ML-r²SCAN gives amorphous Si<sub>0.51</sub>B<sub>0.49</sub>O<sub>0.56</sub>N<sub>0.8</sub> (remark: a learned potential made the glass) a low-frequency dielectric constant of 5.50.
ML-r²SCAN gives amorphous Sn<sub>24</sub>Te<sub>25</sub>S<sub>51</sub> (at.%) (remark: a learned potential made the glass) a low-frequency dielectric constant of 17.1.
ML-r²SCAN gives amorphous SiO<sub>2</sub>–Nb<sub>2</sub>O<sub>5</sub> (96.9 mol% SiO<sub>2</sub>, 3.1 mol% Nb<sub>2</sub>O<sub>5</sub>) (remark: a learned potential made the glass) a low-frequency dielectric constant of 4.04.
ML-r²SCAN gives amorphous Ge<sub>25</sub>Te<sub>10</sub>Se<sub>27</sub>S<sub>38</sub> (at.%) (remark: a learned potential made the glass) a low-frequency dielectric constant of 7.6.
ML-r²SCAN predicts that amorphous Ga<sub>2</sub>O<sub>3</sub>–SiO<sub>2</sub>–ZnO (56.2 mol% Ga<sub>2</sub>O<sub>3</sub>, 31.2 mol% SiO<sub>2</sub>, 12.5 mol% ZnO) (remark: a learned potential made the glass) has a low-frequency dielectric constant of 9.5.
ML-r²SCAN gives amorphous Nb<sub>2</sub>O<sub>5</sub>–Ta<sub>2</sub>O<sub>5</sub>–TiO<sub>2</sub> (74.3 mol% Nb<sub>2</sub>O<sub>5</sub>, 16.2 mol% Ta<sub>2</sub>O<sub>5</sub>, 9.5 mol% TiO<sub>2</sub>) (remark: a learned potential made the glass) a low-frequency dielectric constant of 23.7.
ML-r²SCAN gives amorphous Si67B14Al11Y8 oxide (remark: a learned potential made the glass) a low-frequency dielectric constant of 4.87.
ML-r²SCAN predicts that amorphous La71Al23Hf6 oxide (remark: a learned potential made the glass) has a low-frequency dielectric constant of 22.3.
ML-r²SCAN gives amorphous In<sub>2</sub>O<sub>3</sub>-SnO<sub>2</sub>-Ga<sub>2</sub>O<sub>3</sub> (molar ratio 32.4:59.2:8.5) (remark: a learned potential made the glass) a low-frequency dielectric constant of 15.1.
ML-r²SCAN predicts that amorphous Si<sub>0.82</sub>B<sub>0.18</sub>O<sub>1.74</sub>N<sub>0.11</sub> (remark: a learned potential made the glass) has a low-frequency dielectric constant of 3.88.
ML-r²SCAN gives amorphous Sn84W9In7 oxide (remark: a learned potential made the glass) a low-frequency dielectric constant of 14.9.
ML-r²SCAN gives amorphous Si<sub>27</sub>As<sub>36</sub>Se<sub>37</sub> (at.%) (remark: a learned potential made the glass) a low-frequency dielectric constant of 8.4.
ML-r²SCAN gives amorphous In<sub>2</sub>O<sub>3</sub>–MgO–Ga<sub>2</sub>O<sub>3</sub>–WO<sub>3</sub> (42.6 mol% In<sub>2</sub>O<sub>3</sub>, 44.1 mol% MgO, 4.4 mol% Ga<sub>2</sub>O<sub>3</sub>, 8.8 mol% WO<sub>3</sub>) (remark: a learned potential made the glass) a low-frequency dielectric constant of 15.1.
ML-r²SCAN predicts that amorphous Al56Ti26La14Ta4 oxide (remark: a learned potential made the glass) has a low-frequency dielectric constant of 15.6.
ML-r²SCAN predicts that amorphous Si89C11 oxynitride with 18% N (remark: a learned potential made the glass) has a low-frequency dielectric constant of 4.46.
ML-r²SCAN predicts that amorphous Si85Ge11Al4 oxide (remark: a learned potential made the glass) has a low-frequency dielectric constant of 4.02.
ML-r²SCAN gives amorphous B78Fe22 oxide (remark: a learned potential made the glass) a low-frequency dielectric constant of 5.13.
ML-r²SCAN predicts that amorphous Y<sub>85</sub>N<sub>8</sub>H<sub>7</sub> (at.%, ρ = 2.318 g/cm³) (remark: a learned potential made the glass) has a low-frequency dielectric constant of 16.2.
ML-r²SCAN predicts that amorphous Nb60Y40 oxide (remark: a learned potential made the glass) has a low-frequency dielectric constant of 21.7.
ML-r²SCAN predicts that amorphous Zr<sub>0.55</sub>B<sub>0.45</sub>O<sub>0.59</sub>N<sub>0.79</sub> (remark: a learned potential made the glass) has a low-frequency dielectric constant of 19.4.
ML-r²SCAN predicts that amorphous In85Sb8Hf7 oxide (remark: a learned potential made the glass) has a low-frequency dielectric constant of 16.6.
ML-r²SCAN predicts that amorphous SiO<sub>2</sub>–GeO<sub>2</sub>–Ga<sub>2</sub>O<sub>3</sub> (63.8 mol% SiO<sub>2</sub>, 28.1 mol% GeO<sub>2</sub>, 8.1 mol% Ga<sub>2</sub>O<sub>3</sub>) (remark: a learned potential made the glass) has a low-frequency dielectric constant of 4.87.
ML-r²SCAN gives amorphous Ge<sub>50</sub>Hf<sub>50</sub> (remark: a learned potential made the glass) a low-frequency dielectric constant of 17.9.
ML-r²SCAN gives amorphous Ta<sub>2</sub>O<sub>5</sub>–HfO<sub>2</sub>–SrO (60 mol% Ta<sub>2</sub>O<sub>5</sub>, 28.8 mol% HfO<sub>2</sub>, 11.2 mol% SrO) (remark: a learned potential made the glass) a low-frequency dielectric constant of 18.1.